Machine-learning estimates, not calculations

Fm-3m GeTe(111) on P63/mmc GaS(0001); ML-predicted r²SCAN+rVV10; W_sep 0.2 J/m^2
LaMg(100)/Tc(0001) junction; ML-predicted r²SCAN+rVV10; W_sep 3 J/m^2
P63/mmc WB2(0001) on P-4m2 InGaSb2(100) [zincblende (110)]; ML-predicted r²SCAN+rVV10 (remark: this method failed a lab check: work of separation); W_sep 2.6 J/m^2
IrO₂(110)/Cs(100) junction; ML-predicted r²SCAN+rVV10; W_sep 1.9 J/m^2
ZrSi(010)/TaTe₄(110) junction; ML-predicted r²SCAN+rVV10; W_sep 0.8 J/m^2
Sr₂SnS₄(010)/cubic CdS(110) junction; ML-predicted r²SCAN+rVV10; W_sep 0.7 J/m^2
PtSn₂(110)/NbB(001) junction; ML-predicted r²SCAN+rVV10; W_sep 2.6 J/m^2
TiSi₂(010) (Cmcm)/RuGe(110) junction; ML-predicted r²SCAN+rVV10 (remark: this method failed a lab check: work of separation); W_sep 3.1 J/m^2
PdAs₂(110)/NiFe₂O₄(100) [spinel (110)] junction; ML-predicted r²SCAN+rVV10 (remark: this method failed a lab check: work of separation); W_sep 1.4 J/m^2
PtS₂(0001)/LuVO₄(100) junction; ML-predicted r²SCAN+rVV10; W_sep 0.4 J/m^2
HoTl(100)/Nb₂AlC(0001) junction; ML-predicted r²SCAN+rVV10; W_sep 3.5 J/m^2
I41/a BaMoO4(101) on P21/c SrNb2O6(101); ML-predicted r²SCAN+rVV10; W_sep 0.9 J/m^2
monoclinic MoO₂(010)/AlB2-type YSi₂(101̄1) junction; ML-predicted r²SCAN+rVV10; W_sep 1.6 J/m^2
Pm(0001)/TiH₂(112) junction; ML-predicted r²SCAN+rVV10; W_sep 2.3 J/m^2
V(110)/SrNiF₆(101̄0) junction; ML-predicted r²SCAN+rVV10 (remark: this method failed a lab check: work of separation); W_sep 5.1 J/m^2
V(110) on GaPO4(01−12) (berlinite structure); ML-predicted r²SCAN+rVV10 (remark: this method failed a lab check: a work of adhesion's change between two substrates); W_sep 2.4 J/m^2